At the ML-r²SCAN+rVV10 level, VMn2S4 [P21/m] shows an E_f of -1.05 eV atom⁻¹.
According to ML-r²SCAN+rVV10, MnBa2Se3 [Pnma] has an E_f of -1.94 eV atom⁻¹.
According to ML-r²SCAN, La4Au5Ge2 [P2/m] has an E_f of -0.86 eV atom⁻¹.
According to ML-r²SCAN, Hf4ScAg [P4/mmm] has an E_f of -0.05 eV atom⁻¹.
At the ML-r²SCAN+U level, CoBF5 [C2/c] shows an E_f of -2.73 eV atom⁻¹.
According to ML-r²SCAN+U, VCuAgO4 [I-4] has an E_f of -1.45 eV atom⁻¹.
According to ML-r²SCAN, In2AgKS4 [I-4] has an E_f of -0.83 eV atom⁻¹.
According to ML-r²SCAN, AgCo2La4GeN2 [Cm] has an E_f of -0.78 eV atom⁻¹.
At the ML-r²SCAN level, Li5NaCl6 [C2/m] shows an E_f of -2.07 eV atom⁻¹.
At the ML-r²SCAN level, SnMo2B2 [P4/mbm] shows an E_f of -0.10 eV atom⁻¹.
At the ML-r²SCAN+U+rVV10 level, CoRb3Br5 [I4/mcm] shows an E_f of -1.59 eV atom⁻¹.
At the ML-r²SCAN level, TaNb2F9 [Pma2] shows an E_f of -3.16 eV atom⁻¹.
According to ML-r²SCAN+rVV10, ZnLi14Ge5C9 [I-42d] has an E_f of -0.08 eV atom⁻¹.
At the ML-r²SCAN+rVV10 level, Mg2HgSe3 [R3m] shows an E_f of -1.01 eV atom⁻¹.
At the ML-r²SCAN level, Ir2V2O7 [Fd-3m] shows an E_f of -1.66 eV atom⁻¹.
According to ML-r²SCAN, Pd6Al5Hf9Gd2 [R3] has an E_f of -0.58 eV atom⁻¹.